formula & functional & remark & E [GPa] \\
\hline
SiCNH glass (atomic ratio Si:C:N:H = 44:16:14:26, 2.308 g/cm3) & ML-r2SCAN+rVV10 & a learned potential made the glass & 131 \\
Te$_{0.81}$Si$_{0.19}$ glass & ML-r2SCAN+rVV10 & a learned potential made the glass & 16.9 \\
Te$_{0.54}$W$_{0.46}$O$_x$ glass & ML-r2SCAN+rVV10 & a learned potential made the glass & 45.1 \\
amorphous Ge67Al26Bi7 oxide & ML-r2SCAN+rVV10 & a learned potential made the glass & 60 \\
Sc$_{0.49}$H$_{0.42}$N$_{0.09}$ glass (2.176 g/cm3) & ML-r2SCAN+rVV10 & a learned potential made the glass & 97 \\
amorphous La50Al27Nb23 oxide & ML-r2SCAN+rVV10 & a learned potential made the glass & 88 \\
amorphous Hf77Lu14Ir5La4 oxide & ML-r2SCAN+rVV10 & a learned potential made the glass & 138 \\
Te$_{0.48}$La$_{0.36}$Bi$_{0.16}$O$_x$ glass & ML-r2SCAN+rVV10 & a learned potential made the glass & 46.2 \\
Te$_{0.32}$Se$_{0.27}$Si$_{0.26}$Al$_{0.15}$ glass & ML-r2SCAN+rVV10 & a learned potential made the glass & 23.6 \\
amorphous Ta90Ge10 oxide & ML-r2SCAN+rVV10 & a learned potential made the glass & 90 \\
Al$_{0.61}$Ti$_{0.24}$La$_{0.15}$O$_x$ glass & ML-r2SCAN+rVV10 & a learned potential made the glass & 126 \\
amorphous C46Si15Ni22H17 at 3.048 g/cm³ & ML-r2SCAN+rVV10 & a learned potential made the glass & 340 \\
Se$_{0.43}$Ge$_{0.3}$Te$_{0.27}$ glass & ML-r2SCAN+rVV10 & a learned potential made the glass & 17.5 \\
non-crystalline Ni$_{0.55}$Pb$_{0.45}$ & ML-r2SCAN & a learned potential made the glass; the modulus is about 15% above a fully relaxed glass's & 43.9 \\
amorphous Hf90Te6Al4 oxide & ML-r2SCAN+rVV10 & a learned potential made the glass & 143 \\
amorphous Ti30Sb7Zr63 & ML-r2SCAN+rVV10 & a learned potential made the glass & 77 \\
Zr$_{0.57}$Al$_{0.24}$La$_{0.19}$O$_x$ glass & ML-r2SCAN+rVV10 & a learned potential made the glass & 124 \\
amorphous Ge77Co18In5 oxide & ML-r2SCAN+rVV10 & a learned potential made the glass & 50.9 \\
In$_{0.61}$Zn$_{0.28}$Ge$_{0.11}$O$_x$ glass & ML-r2SCAN+rVV10 & a learned potential made the glass & 101 \\
amorphous Ca26Te59S15 & ML-r2SCAN+rVV10 & a learned potential made the glass & 26.3 \\
Sn$_{0.41}$Si$_{0.38}$La$_{0.21}$O$_x$ glass & ML-r2SCAN+rVV10 & a learned potential made the glass & 87 \\
non-crystalline Ca$_{0.54}$Zr$_{0.46}$ & ML-r2SCAN & a learned potential made the glass; the modulus is about 15% above a fully relaxed glass's & 26.4 \\
non-crystalline Co$_{0.65}$Si$_{0.22}$Hf$_{0.13}$ & ML-r2SCAN & a learned potential made the glass; the modulus is about 15% above a fully relaxed glass's & 169 \\
non-crystalline Co$_{0.54}$Al$_{0.3}$Zr$_{0.16}$ & ML-r2SCAN & a learned potential made the glass; the modulus is about 15% above a fully relaxed glass's & 138 \\
phosphorus lanthanum oxynitride glass (P$_{0.68}$La$_{0.32}$O$_{0.872}$N$_{0.872}$) & ML-r2SCAN+rVV10 & a learned potential made the glass & 94 \\
Te$_{0.64}$Si$_{0.18}$Ti$_{0.13}$Ba$_{0.05}$O$_x$ glass & ML-r2SCAN+rVV10 & a learned potential made the glass & 49.7 \\
amorphous Ga92H8 at 2.564 g/cm³ & ML-r2SCAN+rVV10 & a learned potential made the glass & 100 \\
amorphous Al80Si20 oxynitride with 22% N & ML-r2SCAN+rVV10 & a learned potential made the glass & 166 \\
silicon boron oxynitride glass (Si$_{0.85}$B$_{0.15}$O$_{0.275}$N$_{1.1}$) & ML-r2SCAN+rVV10 & a learned potential made the glass & 217 \\
Ge$_{0.56}$Te$_{0.24}$Se$_{0.2}$ glass & ML-r2SCAN+rVV10 & a learned potential made the glass & 35.2 \\
amorphous Al37Mg25Fe25Hf13 oxide & ML-r2SCAN+rVV10 & a learned potential made the glass & 129 \\
amorphous Si61Nb33Al6 oxynitride with 59% N & ML-r2SCAN+rVV10 & a learned potential made the glass & 150 \\